These calculated values have been blurred a little, so none is exact

formula & case & theory & remark & binding energy E$_b$ (positive if bound) for E$_F$ at midgap [eV] \\
\hline
monoclinic hafnium oxide & $\mathrm{Nb_{Hf}}$–$\mathrm{S_{O}}$ center & approximate hybrid DFT (HSE06) & a level of Nb_Hf–S_O may be missing & 0.16 \\